# Properties predicted by machine learning for real and hypothetical materials (not first-principles results)

1. tetragonal ordered MgIn₀.₈Ga₀.₂ (space group P4/mmm, tetragonal), (101) slab: ML-DFT (r2SCAN) vacuum work function 3.83 eV
2. CdHg3(SeH)Se3Cl (space group P21/m): ML-HSE06+D3 predicted bandgap 1.47 eV
3. tetragonal Sn₂GeAs₄ (space group I4̄, tetragonal): ML-r2SCAN+rVV10 formation enthalpy -0.03 eV/atom
4. cubic Y₃Sb₅Se₁₂ (space group I4̄3m, cubic), T/K = 300: ML-DFT (r2SCAN) isotope-pure lattice thermal conductivity (LTC) 0.55 W/mK
5. interface between Bi(0001) and OsB₂(210) (ruthenium diboride structure): ML-r2SCAN+rVV10 (remark: this method failed a lab check) interfacial work of separation 1.16 J/m2
6. orthorhombic Al₂Ca₅Sb₆ (space group Pbam, orthorhombic): ML-r2SCAN+rVV10 (remark: without LO-TO splitting) highest optical phonon frequency at Γ 322 cm⁻¹
7. monoclinic WC₂ (space group C2/m, monoclinic), (201̄) slab: ML-RPBE adsorption energy of atomic nitrogen at the GGA-RPBE level 0.03 eV
8. orthorhombic AlAg₂Ba₆ (space group Fmmm, orthorhombic): ML-DFT (r2SCAN) room-temperature resistivity 88 micro-ohm cm
9. trigonal Os₃Fe₄Ti₂ (space group P3̄m1, trigonal): ML-DFT (r2SCAN) bulk elastic modulus 220 GPa
10. triclinic Pd₃₂Cu₁₆FeGa₂Zn₂₁ (space group P1̄, triclinic): ML-DFT (PBEsol) predicted bandgap 0.00 eV
11. tetragonal Sn₃Cu₂Al₄MgS₁₂ (space group I4̄, tetragonal): ML-DD-RSH-CAM with spin-orbit coupling predicted bandgap 2.62 eV
12. tetragonal Pd₉Au₂Dy (space group P4/mmm, tetragonal): ML-DFT (r2SCAN) shear modulus μ 44.0 GPa
13. In0.1875Al0.8125As/Zn0.9375Mg0.0625S0.3125Se0.6875 on GaAs(001): ML-HSE06 + spin-orbit coupling (remark: this method failed a lab check) CBM of the second layer relative to the first layer -0.14 eV
14. monoclinic Ag₂P₃ (space group C2/m, monoclinic), B_P, under the most favorable growth conditions for the defect: ML-r2SCAN with HSE06 band edges (remark: further charges may be stable) defect formation energy E^f for a mid-gap Fermi level 1.99 eV
15. monoclinic Bi₄Sn₃Cd₃Zr₂Sb₃ (space group Cm, monoclinic): ML-hybrid DFT (HSE06) predicted bandgap 0.00 eV
16. orthorhombic BeLu₂SrO₅ (space group Pnma, orthorhombic), (021) slab: ML-DFT (r2SCAN) ionization energy 5.06 eV
17. monoclinic BiErCa₂O₆ (space group P2₁/c, monoclinic): ML-DFT (r2SCAN) shear modulus μ 74 GPa
18. YNiSi2 (space group Cmcm): ML-DFT (r2SCAN) room-temperature resistivity 17.8 micro-ohm cm
19. triclinic CoFeCa₄N₄ (space group P1̄, triclinic): an ML model of an optimally tuned hybrid with spin-orbit coupling predicted bandgap 1.62 eV
20. orthorhombic Hg₁₄AgK₄As₂₁Br₁₂ (space group Cmcm, orthorhombic): ML-r2SCAN+rVV10 formation enthalpy -0.43 eV/atom
21. Ca in Cu at 650 K: ML-DFT (r2SCAN) free energy of grain boundary segregation -1.36 eV
22. junction between Ga₀.₄₃₇₅In₀.₅₆₂₅As and MgSe₀.₈₇₅S₀.₁₂₅, pseudomorphic on GaAs₀.₅Sb₀.₅(001): ML-HSE06 + spin-orbit coupling (remark: this method failed a lab check) CBM of the second layer relative to the first layer 1.06 eV
23. junction between PbTi₀.₇₅Zr₀.₂₅O₃ and NaTaO₃, pseudomorphic on Ca₀.₅Pb₀.₅HfO₃(001): an ML model of a dielectric-dependent hybrid + spin-orbit coupling (remark: this method failed a lab check) VBM of the first layer relative to the second layer 0.99 eV
24. cubic Sn₃Er₃Sr₂Cl₃O₁₁ (space group Fd3̄m, cubic): ML-r2SCAN+rVV10 electron effective mass 0.41 m_0
25. amorphous Si58B13Mo16Cu13: ML-DFT (r2SCAN) (remark: a learned potential made the glass; the modulus is about 15% above a fully relaxed glass's) Young's modulus 134 GPa
26. amorphous HfO₂/RuSc interface, with 7 interfacial O atoms per nm²: ML-DFT (r2SCAN) (remark: a learned potential made the glass) unrelaxed Wad 3.84 J/m2
27. cubic InCu₄Sc (space group F4̄3m, cubic), Cu_In + In_Cu antisite pair, charge: 0: ML-DFT (r2SCAN) formation energy of a close antisite pair 1.27 eV
28. La on In2AsP(110): ML-DFT (r2SCAN) γ_int -3.92 J/m2
29. tetragonal Zn₄Ge₂As₂IrAu (space group P4/mmm, tetragonal): ML-DFT (r2SCAN) formation enthalpy -0.10 eV/atom
30. YH₂(111) on t-ZrO₂(101): ML-r2SCAN+rVV10 (remark: this method failed a lab check) interfacial work of separation 1.59 J/m2
31. hexagonal SnInCu₂ (space group P6̄m2, hexagonal): ML-DFT (r2SCAN) plasma frequency ωp 7.58 eV
32. junction between β-In₀.₅Al₁.₅O₃ and β-AlGa₀.₅In₀.₅O₃, pseudomorphic on β-Al₀.₂₅Ga₁.₇₅O₃(010): an ML model of a dielectric-dependent hybrid + spin-orbit coupling (remark: this method failed a lab check) VBM of the first layer relative to the second layer -0.19 eV